Machine-learning estimates, not calculations

P-43n Ag3PO4(110) on Pnma LaInO3(001) | ML-predicted r²SCAN+rVV10 | work of separation: 1.26 J m-2
P213 PtAl(110) on Fm-3m Na2Te(110) | ML-predicted r²SCAN+rVV10 (remark: this method failed a lab check: work of separation) | work of separation: 1.13 J m-2
FePt (001) (P4/mmm)/Pt3Ge (112) (I4/mcm) junction | ML-predicted r²SCAN+rVV10 | work of separation: 4.49 J m-2
SrCO3 (100) (Pnma)/InF3 (01-12) (R-3c) junction | ML-predicted r²SCAN+rVV10 | work of separation: 1.06 J m-2
V3B2 (110) (P4/mbm)/BaTiF6 (01-12) (R-3m) junction | ML-predicted r²SCAN+rVV10 (remark: this method failed a lab check: work of separation) | work of separation: 1.23 J m-2
CdSe (10-10) (P63mc)/BaTiF6 (11-20) (R-3m) junction | ML-predicted r²SCAN+rVV10 | work of separation: 0.26 J m-2
TiN (100) (Fm-3m)/PtSb (10-10) (P63/mmc) junction | ML-predicted r²SCAN+rVV10 | work of separation: 0.89 J m-2
Cr3C2 (101) (Pnma)/NbAu2 (10-11) (P6/mmm) junction | ML-predicted r²SCAN+rVV10 | work of separation: 3.91 J m-2
ScPt3 (100) (Pm-3m)/HfB2 (0001) (P6/mmm) junction | ML-predicted r²SCAN+rVV10 | work of separation: 6.4 J m-2
Ru (10-10) (P63/mmc)/WB (001) (I41/amd) junction | ML-predicted r²SCAN+rVV10 | work of separation: 5.25 J m-2
HfB2 (10-11) (P6/mmm)/RbCaF3 (100) (Pm-3m) junction | ML-predicted r²SCAN+rVV10 (remark: this method failed a lab check: work of separation) | work of separation: 1.32 J m-2
Pm-3m YMg(100) on I41/amd Sn(100) | ML-predicted r²SCAN+rVV10 | work of separation: 2.33 J m-2
Fe (100) (Im-3m)/Lu2O3 (100) (Ia-3) junction | ML-predicted r²SCAN+rVV10 (remark: this method failed a lab check: work of separation) | work of separation: 1.09 J m-2
CuS (0001) (P63/mmc)/Ir2Si (100) (Pnma) junction | ML-predicted r²SCAN+rVV10 | work of separation: 2.51 J m-2
P4/mmm SrNb4O6(001) on P63/mmc Mo2GaC(10-12) | ML-predicted r²SCAN+rVV10 | work of separation: 1.67 J m-2
Ti6O (10-10) (P-31c)/Zn (0001) (P63/mmc) junction | ML-predicted r²SCAN+rVV10 | work of separation: 3.16 J m-2
HoS (100) (Fm-3m)/Re (10-11) (P63/mmc) junction | ML-predicted r²SCAN+rVV10 | work of separation: 2.51 J m-2
Cu3VSe4 (100) (P-43m)/AgBr (100) (Fm-3m) junction | ML-predicted r²SCAN+rVV10 | work of separation: 0.79 J m-2
YB2 (10-10) (P6/mmm)/NiB (111) (Cmcm) junction | ML-predicted r²SCAN+rVV10 | work of separation: 4.41 J m-2
HoTl (110) (Pm-3m)/TaN (10-11) (P-62m) junction | ML-predicted r²SCAN+rVV10 | work of separation: 2.68 J m-2
P4/mmm NbRu(111) on P2/c GdTaO4(001) | ML-predicted r²SCAN+rVV10 (remark: this method failed a lab check: work of separation) | work of separation: 2.27 J m-2
WC (10-11) (P-6m2)/CdTe (110) (F-43m) junction | ML-predicted r²SCAN+rVV10 (remark: this method failed a lab check: work of separation) | work of separation: 1.51 J m-2
I-42d CuBSe2(110) on Fm-3m Li2Se(111) | ML-predicted r²SCAN+rVV10 | work of separation: 0.3 J m-2
Co-ended CoSi (111) (FeSi type)/Ir (001) interface | ML-predicted r²SCAN+rVV10 (remark: this method has passed no lab check, and failed one on pairs that react) | work of separation: 4.79 J m-2
Ti5Si3 (10-11) (P63/mcm)/Fe (110) (Im-3m) junction | ML-predicted r²SCAN+rVV10 | work of separation: 4.17 J m-2
ScB2 (10-11) (P6/mmm)/MgPd (110) (Pm-3m) junction | ML-predicted r²SCAN+rVV10 | work of separation: 2.65 J m-2
P6/mmm LaCu2(10-10) on Fddd TiGe2(010) | ML-predicted r²SCAN+rVV10 | work of separation: 2.91 J m-2
YSi (001) (Cmcm)/Cr3C (001) (Pnma) junction | ML-predicted r²SCAN+rVV10 | work of separation: 3.42 J m-2
NiAl (110) (Pm-3m)/InS (010) (Pnnm) junction | ML-predicted r²SCAN+rVV10 (remark: this method failed a lab check: work of separation) | work of separation: 1.61 J m-2
Ba2PdF6 (100) (Cmce)/LiAlSi (110) (F-43m) junction | ML-predicted r²SCAN+rVV10 | work of separation: 1.49 J m-2
Li3As (0001) (P63/mmc)/NaHoS2 (0001) (R-3m) junction | ML-predicted r²SCAN+rVV10 | work of separation: 0.85 J m-2
AuSn4 (010) (Ccce)/ThRh3 (100) (Pm-3m) junction | ML-predicted r²SCAN+rVV10 | work of separation: 3.94 J m-2